Read every value below as a machine-learned estimate of what the stated method would give, not as a calculation or measurement. Some random noise has been added.

Next is the titanium interstitial at an interface site in the a-In0.9P0.1O1.6/Si(001) stack (remark: an idealized interface; a learned potential made the glass), where estimated r²SCAN puts the dopant segregation energy (best interface site relative to the semiconductor interior, negative if the interface is preferred) at -2.1 eV.
If you need the bulk-to-interface segregation energy for magnesium on a host lattice site at the interface of Si(110) with an overlayer of Ir (remark: an idealized interface), estimated r²SCAN gives -3.6 eV.
Q: What is the estimated r²SCAN best-site segregation energy for interstitial tungsten at the interface that Si(001) forms with TaS2 (remark: an idealized interface)? A: -2.2 eV.
If you need the segregation energy per dopant atom for carbon at a site normally held by Ge located at the Ge(110)/ScSi (CrB type) boundary (remark: an idealized interface), estimated r²SCAN gives -0.48 eV.
For the Zr_i defect at the interface of SiGe(110) with an overlayer of Sc3Si5 (remark: an idealized interface), the estimated r²SCAN best-site segregation energy is -2.6 eV.
Q: What is the estimated r²SCAN dopant segregation energy for an interface between PtSn (relaxed from COD 1539840) and Si(111) containing aluminum on the Si sublattice (remark: an idealized interface)? A: -1.7 eV.
The minimum segregation energy (interface minus semiconductor interior, at the most favourable site) that estimated r²SCAN assigns to one tin atom in place of a host Si atom located at the Si(001)/Sc3Si5 boundary (remark: an idealized interface) is 0.1 eV.
Estimated r²SCAN puts the bulk-to-interface segregation energy for substitutional tin at the Ge(001) face beneath a layer of Sr (remark: an idealized interface) at -0.9 eV.
Result for boron at a site normally held by Si at the junction of a-SiO2 and Si(001) (remark: an idealized interface; a learned potential made the glass), estimated r²SCAN level, segregation energy (energy change on moving the dopant from inside the semiconductor to its most stable interface site): -0.7 eV.
For a single palladium interstitial at the interface of SiGe(110) with an overlayer of TaB2 (remark: an idealized interface), we find the estimated r²SCAN energy of segregation (dopant at the optimal interface site minus dopant in the semiconductor) to be about -1.1 eV.
Estimated r²SCAN | interstitial niobium at the Si(111) face beneath a layer of LaB6 (relaxed from COD 2104747) (remark: an idealized interface) | minimum segregation energy (interface minus semiconductor interior, at the most favourable site) | about -1.7 eV
Property: segregation energy (negative when the best interface site is more stable than a site inside the semiconductor); system: a single selenium atom replacing Si at the junction of La4Rh3 and Si(111) (remark: an idealized interface); estimated r²SCAN value: -2.6 eV.
The estimated r²SCAN segregation energy (energy change on moving the dopant from inside the semiconductor to its most stable interface site) for chromium at an interstitial site where Cu (fcc) meets Si(111) (remark: an idealized interface) is -1.4 eV.
According to estimated r²SCAN, the dopant segregation energy (positive if the dopant prefers the semiconductor interior to every interface site) for the GdSi/SiGe(110) interface with aluminum on the Si sublattice (remark: an idealized interface) equals -0.5 eV.
The estimated r²SCAN value of the segregation energy (minimum dopant energy over interface sites minus its energy within the semiconductor) for an interstitial hydrogen atom at an interface site in the RhSi (FeSi type)/Ge(001) stack (remark: an idealized interface) is -0.84 eV.
Using estimated r²SCAN, we find that the best-site segregation energy for one tungsten atom in an interstitial position at the Li/Ge(111) interface (remark: an idealized interface) is about -2.5 eV.
If you need the segregation energy (dopant energy at the best interface site minus that inside the semiconductor) for oxygen at an interstitial site where Pd meets Si(111) (remark: an idealized interface), estimated r²SCAN gives -0.2 eV.
